# Learned estimates of DFT results for real and hypothetical materials (not calculations)

[ML-r2SCAN with HSE06 band edges] LaRu2/H-terminated diamond(001) metal-semiconductor junction (remark: this method failed a lab check): n-type Schottky barrier = 3.09 eV
[ML-r2SCAN with HSE06 band edges] RhPb2 on N-terminated diamond(001) (remark: this method failed a lab check): n-type Schottky barrier = 3.31 eV
[ML-r2SCAN with HSE06 band edges] YAu on AlN(0001) (remark: this method failed a lab check): n-type Schottky barrier = 2.71 eV
[ML-r2SCAN with HSE06 band edges] Pt3In/GaN(000-1) metal-semiconductor junction (remark: this method failed a lab check): n-type Schottky barrier = 1.85 eV